According to ML-r²SCAN, Li8Mg4Zn9In3 (No. 115) has an estimated band gap of 0.0 eV. At the ML-r2SCAN+U level, Mn24Te11Se33F4 (No. 5) shows an estimated band gap of 0.0 eV.